compound & symmetry & case & method & energy to exchange two nearby atoms [eV] \\
\hline
BaGe$_3$Ru & R$\bar{3}$m, rhombohedral & paired Ru-on-Ba and Ba-on-Ru antisites, charge: 0 & ML-DFT (r2SCAN) & 4.49 \\
Ru4Si5 & P21/m & Ru and Si on each other's sites, charge: 0 & ML-DFT (r2SCAN) & 2.58 \\
Nb3Ge & P63/mmc & Ge and Nb on each other's sites, charge: 0 & ML-DFT (r2SCAN) & 1.18 \\
MnS$_2$ & R3m, rhombohedral & paired S-on-Mn and Mn-on-S antisites, charge: 0 & ML-r2SCAN+rVV10 & 4.75 \\
C$_2$Nb$_2$Zr & I4/m, tetragonal & paired Zr-on-Nb and Nb-on-Zr antisites, charge: 0 & ML-DFT (r2SCAN) & 0.29 \\
Ba$_3$Nb$_4$O$_{15}$Rh & P4/mbm, tetragonal & paired Ba-on-Rh and Rh-on-Ba antisites, charge: 0 & ML-DFT (r2SCAN) & 4.94 \\
BeGeTa & I4/mmm, tetragonal & paired Be-on-Ge and Ge-on-Be antisites, charge: 0 & ML-DFT (r2SCAN) & 1.50 \\
CsO$_4$PtRb$_2$ & Ccc2, orthorhombic & paired Rb-on-Cs and Cs-on-Rb antisites, charge: 0 & ML-r2SCAN+rVV10 & 0.18 \\